Surrogate-model predictions

We ran surrogate r²SCAN+rVV10 on P-6m2 MoP(10-11) on P63/mmc Be(0001) and found that its work of interfacial separation is 3.21 J/m².
We ran surrogate r²SCAN+rVV10 on I4/mcm Co2B(211) with a R-3m Y2C(0001) overlayer and found that its work of interfacial separation is 3.53 J/m².
We ran surrogate r²SCAN+rVV10 on Fm-3m K2Se(111) with a P6_422 TaSi2(0001) overlayer (remark: this method failed a lab check: work of separation) and found that its work of interfacial separation is 0.46 J/m².
When F-43m CuCl(111)A with an I4/mmm Tb2O2Te(101) overlayer is calculated with surrogate r²SCAN+rVV10, the work of interfacial separation is 0.77 J/m².
We ran surrogate r²SCAN+rVV10 on Pnma LaInO3(100) with a Pm-3m HoRh(110) overlayer (remark: this method failed a lab check: work of separation) and found that its work of interfacial separation is 2.43 J/m².
We ran surrogate r²SCAN+rVV10 on P-42_1m AgYTe2(100) with an I-42d SiO2(110) overlayer and found that its work of interfacial separation is 1.36 J/m².
When Pm-3m ScPd3(100) with an I4_1/amd YSi2(101) overlayer is calculated with surrogate r²SCAN+rVV10, the work of interfacial separation is 3.43 J/m².
We ran surrogate r²SCAN+rVV10 on Cmc2_1 SrBi2Ta2O9(100) with a P2/c InTaO4(010) overlayer and found that its work of interfacial separation is 1.29 J/m².